Surrogate-model predictions

crystal  system  theory  remark  position of the +1/0 level above the VBM [eV]
α-Al2O3  complex of substitutional Si on the Al site and one Re atom in place of a host Al atom at nearest-neighbour separation  estimated HSE06  shallow levels aren't counted  5.96